A fitted model's guesses for possibly hypothetical materials (not calculations).

Compound; Method; Remark; Work of adhesion Wad for rigid separation [J m⁻²]
a-HfO₂ covered by crystalline PtW, interfacial oxygen 4.5 nm⁻²; ML-r²SCAN; a learned potential made the glass; 2.9
a-ZrO₂ covered by InIr; ML-r²SCAN; a learned potential made the glass; 0.8
a-HfSiO₄ covered by crystalline Nb₃YN₄, interfacial oxygen 4.5 nm⁻²; ML-r²SCAN; a learned potential made the glass; 3.0
a-HfO₂ covered by crystalline ScZrC₂, interfacial oxygen 2 nm⁻²; ML-r²SCAN; a learned potential made the glass; 4.0
a-SiO₂ covered by RuSc; ML-r²SCAN; a learned potential made the glass; 2.6
largely disordered Cd3Al on amorphous HfO2; ML-r²SCAN; a learned potential made the glass; 1.3
a-HfSiO₄ covered by AlBa, interfacial oxygen 2 nm⁻²; ML-r²SCAN; a learned potential made the glass; 2.0
a-Al₂O₃ covered by Co₃Fe, interfacial oxygen 7 nm⁻²; ML-r²SCAN; a learned potential made the glass; 2.1
a-Al₂O₃ covered by crystalline Mo₃Ta; ML-r²SCAN; a learned potential made the glass; 2.4
a-HfO₂ covered by crystalline Ta₃Pd; ML-r²SCAN; a learned potential made the glass; 3.3
crystalline AlV on amorphous HfSiO4; ML-r²SCAN; a learned potential made the glass; 1.5
a-Al₂O₃ covered by crystalline ScTa; ML-r²SCAN; a learned potential made the glass; 4.3
a-Al₂O₃ covered by Ca₃Zn; ML-r²SCAN; a learned potential made the glass; 2.8
crystalline Ta3Ni on amorphous ZrO2 with 2 O/nm² between them; ML-r²SCAN; a learned potential made the glass; 3.8
crystalline W3TiC4 on amorphous Al2O3; ML-r²SCAN; a learned potential made the glass; 1.1
a-SiO₂ covered by Al₃Ta; ML-r²SCAN; a learned potential made the glass; 0.8
a-ZrO₂ covered by LuTa; ML-r²SCAN; a learned potential made the glass; 4.3
a-ZrO₂ covered by crystalline Ta₃Al; ML-r²SCAN; a learned potential made the glass; 3.6
a-ZrO₂ covered by crystalline MoV, interfacial oxygen 4.5 nm⁻²; ML-r²SCAN; a learned potential made the glass; 3.1
a-SiO₂ covered by crystalline MoWC₂; ML-r²SCAN; a learned potential made the glass; 0.6
a-HfO₂ covered by ZrCo; ML-r²SCAN; a learned potential made the glass; 3.4
Al3W on amorphous HfO2; ML-r²SCAN; a learned potential made the glass; 1.9
a-ZrO₂ covered by crystalline Y₃NiN₄, interfacial oxygen 7 nm⁻²; ML-r²SCAN; a learned potential made the glass; 3.5
crystalline MoTc on amorphous ZrO2; ML-r²SCAN; a learned potential made the glass; 2.7
a-HfSiO₄ covered by OsRu; ML-r²SCAN; a learned potential made the glass; 1.1
a-HfSiO₄ covered by crystalline ScVN₂; ML-r²SCAN; a learned potential made the glass; 1.2
a-ZrO₂ covered by AlCu; ML-r²SCAN; a learned potential made the glass; 1.9
crystalline ZrC on amorphous HfSiO4; ML-r²SCAN; a learned potential made the glass; 1.3
a-HfO₂ covered by Be₃Pb; ML-r²SCAN; a learned potential made the glass; 2.3
a-ZrO₂ covered by IrMg, interfacial oxygen 7 nm⁻²; ML-r²SCAN; a learned potential made the glass; 3.8
a-HfO₂ covered by OsCd; ML-r²SCAN; a learned potential made the glass; 0.7
a-SiO₂ covered by BePt; ML-r²SCAN; a learned potential made the glass; 1.2